Q: What does ML-r2SCAN+rVV10 give for a-Ga₀.₃₂Si₀.₄₅Te₀.₂₃ (remark: a learned potential made the glass)?
A: The mass density is 4.40 g/cc.

Task: estimate the ML-r2SCAN+rVV10 result for a-SiAlScOxNy (Si:Al:Sc = 63:20:17, O:N = 48:52) (remark: a learned potential made the glass).
Answer: mass density 3.04 g/cc

Q: What does ML-r2SCAN+rVV10 give for a-AlScSiOxNy (Al:Sc:Si = 46:28:26, O:N = 82:18) (remark: a learned potential made the glass)?
A: The mass density is 3.16 g/cc.

Q: What does ML-r2SCAN+rVV10 give for a-Ge₀.₆₁Ta₀.₁₆Ti₀.₁₃Zr₀.₁O₂.₀₈ (remark: a learned potential made the glass)?
A: The mass density is 4.56 g/cc.

Task: estimate the ML-DFT-r2SCAN result for a-Zr₀.₄₅Si₀.₅₅ (remark: a learned potential made the glass).
Answer: mass density 5.26 g/cc

Q: What does ML-r2SCAN+rVV10 give for amorphous Se44Ge37Si14Sc5 oxide (remark: a learned potential made the glass)?
A: The mass density is 3.82 g/cc.

Task: estimate the ML-r2SCAN+rVV10 result for amorphous Sn16In12Ge17Te55 (at.%) (remark: a learned potential made the glass).
Answer: mass density 5.80 g/cc

Q: What does ML-r2SCAN+rVV10 give for a-Lu₀.₄₇Ta₀.₂₈Zr₀.₁₉Y₀.₀₆O₁.₈₇₅ (remark: a learned potential made the glass)?
A: The mass density is 8.06 g/cc.